Estimated by a model fitted to DFT

At the ML-estimated r²SCAN+rVV10 level, LaGa2(0001) (P6/mmm)/ZrSi2(021) (Cmcm) shows a W_sep of 2.52 J/m^2.
At the ML-estimated r²SCAN+rVV10 level, SrY2O4(101) (Pnma)/CdP2(010) (Pna21) shows a W_sep of 0.64 J/m^2.
At the ML-estimated r²SCAN+rVV10 level, Pm-3n Nb3Ge(100) on F-43m SiC(110) (remark: this method failed a lab check: work of separation) shows a W_sep of 3.65 J/m^2.
At the ML-estimated r²SCAN+rVV10 level, Be(0001) (P63/mmc)/MoS2(0001) (R3m) (remark: this method failed a lab check: work of separation) shows a W_sep of 0.32 J/m^2.
According to ML-estimated r²SCAN+rVV10, ThIr5(0001) (P6/mmm)/Ti6O(0001) (P-31c) has a W_sep of 7.24 J/m^2.
At the ML-estimated r²SCAN+rVV10 level, WN(0001) (P-6m2)/HfZrO4(10-2) (P21) [ferroelectric hafnia (210)] (remark: this method failed a lab check: work of separation) shows a W_sep of 2.02 J/m^2.
At the ML-estimated r²SCAN+rVV10 level, P-6m2 WN(10-12) on I4/mcm W2B(001) shows a W_sep of 5.85 J/m^2.
According to ML-estimated r²SCAN+rVV10, P6/mmm NbAu2(11-20) on I41/amd TiO2(112) (remark: this method failed a lab check: work of separation) has a W_sep of 1.42 J/m^2.